* Ca3ZrO5 in C2: ML-r2SCAN estimated E_gap 4.31 eV
* Rb2SiS3 in P1: ML-r2SCAN effective hole mass 5.6 mₑ
* NaCdAs in P63mc, V_Cd, at the allowed chemical potentials that minimize its formation energy: ML-r2SCAN with HSE06 band edges (remark: further charges may be stable) defect formation energy at mid-gap 1.12 eV
* Ho8GeTe3S4 in R-3m: ML-r2SCAN shear modulus G 49 GPa
* K3NaOs2O9 in P63/mmc: ML-PBEsol estimated E_gap 0.00 eV
* Tl2CuNbSe4 in C2/c, V_Cu^{0}, Cu-rich regime: ML-r2SCAN+rVV10 formation energy 1.21 eV
* Na2Zr3Sn4H6O18(01-12) slab in R-3: ML-r2SCAN ionisation energy 6.17 eV
* Cr in Im-3m, dilute Zr solute: ML-r2SCAN impurity solution energy relative to its pure element 1.79 eV
* a-Si2Zr2O7 on top of 4H-SiC: ML-r2SCAN with hybrid band edges, after melting in r2SCAN (remark: this method failed a lab check) CBO (Si2Zr2O7 relative to 4H-SiC) 1.35 eV
* CuBe2GaTe4 in I-42m: ML-r2SCAN high-frequency dielectric constant ε∞ (r2SCAN) 8.7
* ScCoRhF in F-43m: ML-r2SCAN Drude plasma frequency 2.34 eV
* Sr0.5Pb0.5Sn0.5Ti0.5O3/BaSnO3 on KTaO3(001): an ML model of a dielectric-dependent hybrid + SOC (remark: this method failed a lab check) valence-band edge of Sr0.5Pb0.5Sn0.5Ti0.5O3 above that of BaSnO3 1.40 eV
* amorphous SiO2/HfO2 with an oxide layer of 75% In and 25% Nb: ML-r2SCAN (remark: a learned potential made the glass; this method failed a lab check; the HfO2 is largely crystalline) Vt shift -0.121 V
* Hf2Cr3Si(10-12) slab in P63/mmc: ML-r2SCAN electron work function 3.63 eV
* monolayer BiOCl on Pt3Sn(111): ML-r2SCAN+rVV10 with HSE06 band edges (remark: this method failed a lab check) n-type SBH 0.28 eV
* ScPt3 in contact with AlGaAs2(001): ML-r2SCAN with HSE06 band edges (remark: this method failed a lab check) n-type SBH 0.83 eV
* Sc18Co8Al4GeSi in P4/mmm: ML-r2SCAN shear modulus G 55 GPa
* BaTh2P2Se2 in P-1: ML-HSE06 estimated E_gap 1.44 eV
* MnScO3 in P63cm: ML-r2SCAN+U average linear thermal expansion coefficient at 300 K 7.5 ×10⁻⁶ K⁻¹
* melt-quenched amorphous silicon strontium oxide (Si0.59Sr0.41O1.59): an ML model of a learned potential mass density 3.30 g cm⁻³
* Nb7Mn in Pm-3: ML-r2SCAN+rVV10 shear modulus G 53 GPa
* LuScAl2O6 in C2, lutetium vacancy hopping, ion charge: 2, path: the easiest: ML-r2SCAN on a learned potential's paths migration barrier 3.25 eV
* KLi3ThO4 in P21/m, lithium diffusing interstitially, ion charge: 2, path: the easiest: ML-r2SCAN on a learned potential's paths migration barrier 0.50 eV
* AlInAs2(100) [P-4m2] [zincblende (110)] with a NaCl(110) [Fm-3m] overlayer: ML-r2SCAN+rVV10 with HSE06 band edges valence-band edge of NaCl above that of AlInAs2 -4.38 eV
* cation-ordered rock salt Li3NbO4, Er_Li, at the allowed chemical potentials that minimize its formation energy: ML-r2SCAN with HSE06 band edges (remark: further charges may be stable) defect formation energy at mid-gap -1.23 eV
* Sr4Ge3Sn in R-3m: ML-r2SCAN Drude plasma frequency 2.36 eV
* amorphous Se83Mg17 oxide: ML-r2SCAN (remark: a learned potential made the glass) E_form -1.65 eV per atom
* Ge6Mo2O in P-3m1: ML-r2SCAN Drude plasma frequency 1.75 eV
* β-AlIn0.25Ga0.75O3/β-AlIn0.5Ga0.5O3 on β-Al1.25Ga0.75O3(−201): an ML model of a dielectric-dependent hybrid + SOC (remark: this method failed a lab check) conduction-band edge of β-AlIn0.5Ga0.5O3 above that of β-AlIn0.25Ga0.75O3 -0.42 eV
* C10H15NO in P21: ML-r2SCAN high-frequency dielectric constant ε∞ (r2SCAN) 2.55
* junction between CdMgS (Cd fraction 0.875) and InAlAs (In fraction 0.4375), coherently strained to (001)-oriented In0.875Ga0.125As: ML-HSE06 + SOC (remark: this method failed a lab check) valence-band edge of Cd0.875Mg0.125S above that of In0.4375Al0.5625As -1.19 eV
* Sc4IrAl3 in Pmm2: ML-r2SCAN shear modulus G 41.4 GPa